ML estimates for real and hypothetical materials (not calculations):

| compound | space group | functional | predicted energy band gap [eV] |
|---|---|---|---|
| rubidium titanyl phosphate | Pna2$_1$ | ML-HSE06 | 4.90 |
| Ir1 O6 Sr3 Zn1 | C2/c | ML-HSE06 | 1.44 |